formula & theory & result \\
\hline
In$_{0.6875}$Ga$_{0.3125}$As$_{0.875}$Sb$_{0.125}$–Al$_{0.5625}$In$_{0.4375}$As heterointerface grown on InP(001) & ML-HSE06+SOC & predicted band gap E$_{g}$ of In$_{0.4375}$Al$_{0.5625}$As 1.52 eV \\
InP–GaSb$_{0.3125}$As$_{0.6875}$ heterointerface grown on InP(110) & ML-HSE06+SOC & predicted band gap E$_{g}$ of GaAs$_{0.6875}$Sb$_{0.3125}$ 0.537 eV \\